Estimated by a model fitted to DFT

crystal  theory  remark  work of interfacial separation [J m-2]
Zr₅Ge₃(0001) (P6₃/mcm)/Al₂O₃(0001) (R3̄c)  estimated r2SCAN+rVV10  this method failed a lab check: work of separation  2.6
V₈N(110) (P4₂/mnm)/Mg₃Nb₆O₁₁(011̄2) (P3̄m1)  estimated r2SCAN+rVV10  this method failed a lab check: work of separation  3.7
Zr₅Si₃(101̄0) (P6₃/mcm)/SnO₂(110) (P4₂/mnm)  estimated r2SCAN+rVV10  this method failed a lab check: work of separation  3.3
Co₂MnGe(110) (Fm3̄m)/Mo₃Te₄(011̄2) (R3̄)  estimated r2SCAN+rVV10  -  1.6